Within ML-r2SCAN+rVV10, a Pd(111)/TiN(001) (rock salt structure) stack (remark: this method failed a lab check) is found to have an ideal work of separation (W_sep) of 2.79 J m-2. Within ML-r2SCAN+rVV10, a (100)-oriented surface of AgMg (P4/mmm) is found to have an electron work function of 3.82 eV. Mn₃In₆Ni₈B₄W₄ (Amm2) was studied in ML-r2SCAN, quasi-harmonic to first order, where its α_V/3 at 300 K (r2SCAN) equals 11.3 ppm/°C. Na₃NdBr₆ (R3̄) was studied in ML-r2SCAN+rVV10 (remark: 4f levels left out), where its estimated band gap equals 4.81 eV. the β-Al₀.₅In₀.₂₅Ga₁.₂₅O₃/β-Ga₁.₂₅Al₀.₇₅O₃ heterojunction on a (2̄01) β-In₀.₅Ga₁.₅O₃ substrate was studied in an ML model of a dielectric-dependent hybrid+SOC (remark: this method failed a lab check), where its barrier height for holes going from β-Al₀.₅In₀.₂₅Ga₁.₂₅O₃ to β-Al₀.₇₅Ga₁.₂₅O₃ equals 0.17 eV. HfMo₃N₄ (Pm3̄m) was studied in ML-r2SCAN, where its plasma frequency equals 6.57 eV. The (010) surface of Hf4Co3Cu (Pmm2) was studied in ML-r2SCAN, where its γ_surf equals 1.94 J m-2. amorphous hafnium aluminum oxynitride (Al/(Hf+Al) = 0.2, N/(N+O) = 0.35) was studied in ML-r2SCAN with HSE06's shift (remark: a learned potential made the glass; this method failed a lab check), where its estimated Tauc gap equals 3.65 eV.